Machine-learning estimates, not calculations

With estimated r2SCAN+rVV10, we obtain for a film of cubic Pt(110) on hexagonal MoN(112̄0) an ideal work of separation (W_sep) of 4.29 J/m2.

With estimated r2SCAN+rVV10, we obtain for a film of orthorhombic PdGe(101) on orthorhombic IrSi(011) an ideal work of separation (W_sep) of 2.49 J/m2.

Calculations on Zn(0001) in contact with KCl(001) with estimated r2SCAN+rVV10 (remark: this method failed a lab check: a work of adhesion's change between two substrates) yield a separation work of 0.29 J/m2.

Calculations on a film of orthorhombic V₃B₄(001) on cubic YSb(100) with estimated r2SCAN+rVV10 yield an ideal work of separation (W_sep) of 3.08 J/m2.

Calculations on a film of rhombohedral NiCl₂(0001) on tetragonal GeO₂(100) with estimated r2SCAN+rVV10 yield an ideal work of separation (W_sep) of 0.23 J/m2.

Calculations on a film of hexagonal NdGa₂(0001) on tetragonal Sn(101) with estimated r2SCAN+rVV10 yield an ideal work of separation (W_sep) of 2.12 J/m2.

Calculations on P6/mmm SrAg5(0001) on P63/mmc Ru(0001) with estimated r2SCAN+rVV10 yield an ideal work of separation (W_sep) of 2.88 J/m2.

With estimated r2SCAN+rVV10, we obtain for a film of rhombohedral Ni₃S₂(011̄2) on orthorhombic Zr₃AlN(001) an ideal work of separation (W_sep) of 2.83 J/m2.

With estimated r2SCAN+rVV10, we obtain for a film of tetragonal Mo₃B₂(201) on hexagonal Tm(101̄1) an ideal work of separation (W_sep) of 3.76 J/m2.

Calculations on a film of cubic LaNi₂(100) on cubic ZrN(100) with estimated r2SCAN+rVV10 yield an ideal work of separation (W_sep) of 2.12 J/m2.

Calculations on a film of hexagonal ScB₂(0001) on tetragonal Mo₂B(211) with estimated r2SCAN+rVV10 yield an ideal work of separation (W_sep) of 6.08 J/m2.

With estimated r2SCAN+rVV10, we obtain for a film of cubic SrTiO₃(110) on orthorhombic CaTiO₃(100) an ideal work of separation (W_sep) of 2.81 J/m2.